# Learned estimates of DFT results for real and hypothetical materials (not simulated directly)

Calculations on MgHfY4GeS11 [Pna21] with ML-DFT-r2SCAN yield an ε_elec from r2SCAN of 6.71. With ML-r²SCAN+rVV10 with HSE06 band edges, we obtain for a titanium aluminide (110) [P4/mmm]/thorium tetrachloride (101) [I41/amd] stack (remark: this method failed a lab check) a Φ_Bn of 0.88 eV. Calculations on FeMn6H3F11 [P-42m] with ML-r²SCAN+U yield an electron effective mass of 0.62 m_0. Calculations on MnV3Nb2 [P63/mmc] with ML-DFT-r2SCAN yield a plasma frequency of 2.98 eV. With ML-DFT-r2SCAN, we obtain for PtCo6Ga2Sc5 [P1] an E_f of -0.46 eV/atom. Calculations on Na4Mn2Si3O10 [C2/c] with ML-DFT-r2SCAN yield a shear elastic modulus of 37.7 GPa. With ML-DFT-r2SCAN, we obtain for V3InB24Rh8 [P6/mmm] an E_f of -0.28 eV/atom. Calculations on Y2SrO4 [Fd-3m] (at a temperature of 300 K) with ML-DFT-r2SCAN yield a κ_L (isotopically pure) of 13.3 W/m·K. With ML-DFT-HSE06, we obtain for Bi2TlLa [R3m] a predicted band gap of 0.00 eV. Calculations on a (010) slab of ZnAg2GeS4 [Pc] with ML-DFT-r2SCAN yield an E_vac − E_VBM of 6.09 eV. With ML-r²SCAN+rVV10, we obtain for monolayer WSSe (S side down) in contact with niobium diselenide a work of adhesion W_adh for rigid separation of 0.30 J m-2. Calculations on Hf4Pt5La2 [Fmmm] with ML-DFT-r2SCAN yield a plasma frequency of 2.79 eV.